Calculated results with some random noise added

3C-SiC, Mo_int, q = +1, unpaired electrons: 1 by approximate r2SCAN => kinetic barrier to long-range diffusion (in all three dimensions) 1.79 eV
Al2O3, interstitially diffusing Hf, q = +2, corundum by approximate r2SCAN => migration barrier (along [0 0 1]) 3.33 eV